Compound & Symmetry & System & Theory & Migration energy barrier [eV] \\
\hline
monoclinic Co2LiO4 & C2/c, monoclinic & interstitial O diffusion, ion charge: 2, path: the easiest & ML-r²SCAN+U on a learned potential's paths & 0.79 \\
cubic strontium oxide & Fm-3m, cubic & interstitial O diffusion, path: the easiest & ML-HSE06 on a learned potential's paths & 0.72 \\
Ti9V4Sb3N11 & Cmme & N migration by the interstitial mechanism, path: the easiest & ML-r²SCAN on a learned potential's paths & 1.50 \\
Sr2Bi5O9 & P4/mmm & O migration by the vacancy mechanism, path: the easiest & ML-r²SCAN on a learned potential's paths & 0.57 \\
tetragonal MnCa2S4 & I41/acd, tetragonal & interstitial S diffusion, path: the easiest & ML-r²SCAN+U on a learned potential's paths & 0.42 \\
orthorhombic HgCu2GeTe4 & Immm, orthorhombic & Vac_Cu migration, ion charge: 1, path: the easiest & ML-r²SCAN on a learned potential's paths & 0.86 \\
Ra2Zr7O16 & R-3 & O migration by the vacancy mechanism, charge: -2, path: the easiest & ML-HSE06 on a learned potential's paths & 0.86 \\
tetragonal HfCs4Te4 & I-42m, tetragonal & Vac_Hf migration, ion charge: 2, path: the easiest & ML-HSE06 on a learned potential's paths & 1.19 \\
monoclinic V24Bi7YO72 & C2, monoclinic & Va_V migration, ion charge: 2, path: the easiest & ML-r²SCAN on a learned potential's paths & 2.16 \\
cubic strontium sulfide & Fm-3m, cubic & interstitial S diffusion, path: the easiest & ML-HSE06 on a learned potential's paths & 0.37 \\
triclinic C8H14AgNO5S & P-1, triclinic & Vac_S migration, ion charge: 1, path: the easiest & ML-r²SCAN+rVV10 on a learned potential's paths & 1.86 \\
LaB3N & I4/mmm & N migration by the vacancy mechanism, path: the easiest & ML-r²SCAN on a learned potential's paths & 2.83 \\